Machine-learning estimates for real and hypothetical materials.

Crystal; Method; Remark; Result
BaMg2Bi2 (0001) [P-3m1]/Sc2Si2O7 (110) [C2/m] interface; ML-r2SCAN+rVV10 with HSE06 band edges; -; valence band offset ΔEv (positive if lower in Sc2Si2O7) 5.3 eV
Y2GeO5 (20-1) [C2/c]/Cs2SnCl6 (110) [Fm-3m] interface; ML-r2SCAN+rVV10 with HSE06 band edges; -; valence band offset ΔEv (positive if lower in Cs2SnCl6) 1.1 eV
KO (110) [Cmce]/CuGaS2 (110) [I-42d] interface, coincidence cell 2; ML-r2SCAN+rVV10 with HSE06 band edges; -; valence band offset ΔEv (positive if lower in CuGaS2) -0.1 eV
Sr2SnS4 (100) [Ama2]/LaTaO4 (100) [P21/c] interface, coincidence cell 3; ML-r2SCAN+rVV10 with HSE06 band edges; -; valence band offset ΔEv (positive if lower in LaTaO4) 1.3 eV
BaSe (100) [Fm-3m]/RbSmO2 (0001) [R-3m] interface; ML-r2SCAN+rVV10 with HSE06 band edges; 4f levels left out; valence band offset ΔEv (positive if lower in RbSmO2) -2.1 eV
Cu2CdSiTe4 (110) [I-42m]/Ge (110) [Fd-3m] interface, coincidence cell 2; ML-r2SCAN+rVV10 with HSE06 band edges; -; valence band offset ΔEv (positive if lower in Ge) -0.7 eV
TiO2 (100) [P42/mnm]/BiOCl (001) [P4/nmm] interface; ML-r2SCAN+rVV10 with HSE06 band edges; -; valence band offset ΔEv (positive if lower in BiOCl) 0.1 eV
Fm-3m SrF2(111) on Pm-3m BaZrO3(100); ML-r2SCAN+rVV10 with HSE06 band edges; -; valence band offset ΔEv (positive if lower in BaZrO3) -3.1 eV
Sb2Te3 (0001) [R-3m]/Bi2O2Se (103) [I4/mmm] interface, coincidence cell 2; ML-r2SCAN+rVV10 with HSE06 band edges; -; valence band offset ΔEv (positive if lower in Bi2O2Se) 0.7 eV
Fm-3m SrO(100) on I-42d CuGaSe2(110); ML-r2SCAN+rVV10 with HSE06 band edges; -; valence band offset ΔEv (positive if lower in CuGaSe2) -1.4 eV
In6WO12 (12-3-1) [R-3]/Rb2Se (111) [Fm-3m] interface; ML-r2SCAN+rVV10 with HSE06 band edges; -; valence band offset ΔEv (positive if lower in Rb2Se) -2.2 eV
KCuO2 (110) [Cmcm]/Cu2HgSiS4 (110) [Pmn21] interface; ML-r2SCAN+rVV10 with HSE06 band edges; -; valence band offset ΔEv (positive if lower in Cu2HgSiS4) -1.3 eV